Approximate values: calculated results with some random noise added.

Evaluating the valence offset (film less substrate) for R-3c Al2O3(11-23) deposited on I4/mmm Ba4Sb2O(001) with approximate r²SCAN+rVV10 with HSE06 band edges gives -3.67 eV.
Result for the H(i)–Be(In) pair in zinc-blende indium(III) phosphide, approximate HSE06 hybrid DFT level, binding energy (positive if they attract) (Fermi level at mid-gap): 1.29 eV.
The approximate r2SCAN meta-GGA data give the vacancy formation energy for migration of the Zr(Al)–V(Al) pair in fcc aluminium as 1.0 eV.
This section concerns the V(O)–Zr(Sc) pair in cubic scandium(III) oxide, whose transition level above valence band (0/-1) in approximate HSE06 hybrid DFT is 4.86 eV.
With exchange and correlation described by approximate r2SCAN meta-GGA, the vacancy formation energy for vacancy-mediated vanadium diffusion on the niobium sublattice in bcc niobium metal is 2.89 eV.
Next is Te_N at the Al0.25Ga0.75N/GaN(0001) interface (2.85×10¹⁴ per cm²), where approximate HSE06 hybrid DFT puts the segregation energy (from the interior of GaN) at about 0.0 eV.
Next is the Sr(Hf)–C(O) pair in ferroelectric orthorhombic hafnium dioxide (remark: C_O–Sr_Hf(+4) has rearranged away from the named sites; C_O–Sr_Hf(+4) may not be converged), where approximate HSE06 hybrid DFT puts the transition level below conduction band (+4/+1) at about 3.3 eV.
The approximate r²SCAN+rVV10 with HSE06 band edges result for the hole barrier of monolayer MoTe2 on Ag(100) (remark: this method failed a lab check: a barrier's change between two contacts, against spectra) is 1.1 eV.
